Rough figures, taken from calculations and perturbed at random

| Crystal | Symmetry | Case | Method | Remark | Result |
|---|---|---|---|---|---|
| bixbyite In₂O₃ | - | In-vacancy-assisted migration of In-site Ge, charge state -2 | approximate hybrid DFT (HSE06) | - | migration barrier for 3D percolation 2.81 eV |
| Al2O3 | C2/m | Ge migration by the interstitial mechanism, θ-phase, charge +4 | approximate hybrid DFT (HSE06) | In r2SCAN a form with the displaced host atom further from the guest, or the host further rearranged, lies up to 0.2 eV below the lowest compact form | E_mig along [0 1 0] 1.64 eV |